Estimated by a model fitted to DFT

| Formula | Functional | Remark | Interfacial cleavage energy [J/m^2] |
|---|---|---|---|
| zirconium (0001)/Li-terminated lithium aluminate (101) interface | estimated r²SCAN+rVV10 | this method failed a lab check: a work of adhesion's change between two substrates | 1.21 |